compound & space group & theory & remark & minimum lattice thermal conductivity [W/(m K)] \\
\hline
CaCoP & P63/mmc & ML-r2SCAN & probably metallic, and in good metals electrons carry most of the heat & 1.08 \\